Estimates for ideal, clean interfaces

PtSi(210) (MnP structure)/Cu(111) interface | estimated r2SCAN+rVV10 (remark: this method has passed no lab check, and failed one on pairs that react) | work of separation: 2.7 J/m²
ScS(100) on cubic GaN(100) | estimated r2SCAN+rVV10 (remark: this method failed a lab check: work of separation) | work of separation: 3.17 J/m²
MnPt(001) on δ-NbN(100) | estimated r2SCAN+rVV10 | work of separation: 2.72 J/m²
1T'-MoTe2(001) on InOF(101) | estimated r2SCAN+rVV10 (remark: this method failed a lab check: work of separation) | work of separation: 0.33 J/m²
WB(112) on Pd16S7(110) | estimated r2SCAN+rVV10 | work of separation: 3.13 J/m²
Fm-3m SrO(100) on R-3c PrAlO3(11-20) | estimated r2SCAN+rVV10 | work of separation: 0.93 J/m²
NbIr3(110) on CaCd2As2(0001) | estimated r2SCAN+rVV10 (remark: this method failed a lab check: work of separation) | work of separation: 2.87 J/m²
ThIr5(11-21) on Ba2ZnN2(101) | estimated r2SCAN+rVV10 (remark: this method failed a lab check: work of separation) | work of separation: 2.06 J/m²
Pnma Sb2Se3(100) on F-43m ThNiSn(110) | estimated r2SCAN+rVV10 | work of separation: 1.68 J/m²
I4/mcm CuAl2(101) on Cmce Ga(001) | estimated r2SCAN+rVV10 | work of separation: 1.73 J/m²
R-3c Zr3O(0001) on P63/mcm Mn5Ge3(10-10) | estimated r2SCAN+rVV10 | work of separation: 3.4 J/m²
MoN(0001) (δ-MoN structure)/Ca(111) interface | estimated r2SCAN+rVV10 (remark: this method has passed no lab check, and failed one on pairs that react) | work of separation: 3.47 J/m²
WSi2(110) on Co2MnSi(111) | estimated r2SCAN+rVV10 | work of separation: 4.25 J/m²
R3m NiS(02-21) on I-4 Zr3Te(110) | estimated r2SCAN+rVV10 | work of separation: 4.54 J/m²
CuAu(101) on MgTiO3(0001) (ilmenite structure) | estimated r2SCAN+rVV10 (remark: this method failed a lab check: a work of adhesion's change between two substrates) | work of separation: 0.81 J/m²
Fm-3m KCl(110) on Fd-3m C(100) | estimated r2SCAN+rVV10 | work of separation: 0.84 J/m²
Co2MnGa(100) on BaNb4O6(001) | estimated r2SCAN+rVV10 | work of separation: 2.73 J/m²
Fm-3m ZrN(100) on P-3m1 SiTe2(0001) | estimated r2SCAN+rVV10 | work of separation: 1.68 J/m²
AgBr(110) on Cu2S(101) | estimated r2SCAN+rVV10 | work of separation: 0.58 J/m²
R-3m GaGeTe(0001) on Ia-3 Y2O3(110) | estimated r2SCAN+rVV10 | work of separation: 0.42 J/m²
P63/mmc Cd(0001) on P63/mmc RhTe(10-10) | estimated r2SCAN+rVV10 | work of separation: 1.01 J/m²
TiB(210) (FeB structure)/Mo(110) interface | estimated r2SCAN+rVV10 (remark: this method has passed no lab check, and failed one on pairs that react) | work of separation: 4.79 J/m²
Nb-ended NbB2(0001) (aluminium diboride structure)/K(110) interface | estimated r2SCAN+rVV10 (remark: this method has passed no lab check, and failed one on pairs that react) | work of separation: 0.77 J/m²
LaScO3(010) (orthorhombic perovskite structure)/Os(0001) interface | estimated r2SCAN+rVV10 (remark: this method failed a lab check: a work of adhesion's change between two substrates) | work of separation: 1.47 J/m²
Pd13Te3(100) on YSe(100) | estimated r2SCAN+rVV10 | work of separation: 2.41 J/m²
NiGe(011) on TiAl(001) | estimated r2SCAN+rVV10 | work of separation: 4.08 J/m²
Al-ended LiAlO2(101) (γ-LiAlO2 structure)/Ti(0001) interface | estimated r2SCAN+rVV10 (remark: this method failed a lab check: a work of adhesion's change between two substrates) | work of separation: 2.57 J/m²
LiBr(110) on La2Zr2O7(110) | estimated r2SCAN+rVV10 | work of separation: 0.63 J/m²
P42/mnm MnF2(101) on P-3m1 SrMg2Bi2(10-11) | estimated r2SCAN+rVV10 | work of separation: 0.8 J/m²
Pd2Ge(10-10) on CdTe(110) | estimated r2SCAN+rVV10 (remark: this method failed a lab check: work of separation) | work of separation: 1.26 J/m²
BiOBr(001) on InI(111) | estimated r2SCAN+rVV10 | work of separation: 0.25 J/m²
Ag(100) on NdSb(100) | estimated r2SCAN+rVV10 | work of separation: 1.3 J/m²